{"formula": "LuSc(130) slab", "sg": "Cmcm", "xc": "ML-r2SCAN", "workfunction [eV]": 3.26}
{"formula": "Hg₁₁Au₁₉N₄O₄P", "sg": "P1̄", "xc": "ML-HSE06", "estimated VBM–CBM gap [eV]": 0.00}
{"formula": "U₃Si₃Te₂Se", "sg": "Amm2", "xc": "ML-r²SCAN+D4", "E_f [eV per atom]": -0.81}
{"formula": "Sr₃Hf₉Sc₉N₂₀(111) slab", "sg": "P1̄", "xc": "ML-r2SCAN", "workfunction [eV]": 1.92}
{"formula": "Pt3AuSc8", "sg": "R-3", "case": "(10-11) surface", "xc": "ML-r2SCAN", "workfunction [eV]": 3.33}
{"formula": "Ag₃Cu₃P₂S₈", "sg": "P1", "case": "Cd replacing Ag, growth conditions most conducive to defect formation", "xc": "ML-r²SCAN with HSE06 band edges", "remark": "further charges may be stable", "formation energy with the Fermi level at midgap [eV]": 0.97}
{"formula": "Sc₂Se₃", "sg": "Fddd", "case": "Scᵢ diffusion, ion charge: 3, path: the easiest", "xc": "ML-HSE06 on a learned potential's paths", "E_mig [eV]": 2.09}
{"formula": "amorphous Al₀.₅₃B₀.₃₅Ca₀.₁₂O₀.₃₈N₀.₇₀₆", "xc": "ML-r²SCAN+rVV10", "remark": "a learned potential made the glass", "gravimetric density [g/cc]": 2.79}